Estimated by a model fitted to DFT

Q: What does surrogate HSE06 give for P on Zr's site next to Y on Si's site in zircon (ZrSiO4)?
A: The binding energy (positive if they attract) (P_Zr(+1) + Y_Si(-1) → P_Zr–Y_Si(0)) is 1.28 eV.